* monoclinic TlCrAs2S7 (C2, #5): ML-r2SCAN E(VB) − E(VB−1) in the spin channel of the valence-band maximum 0.066 eV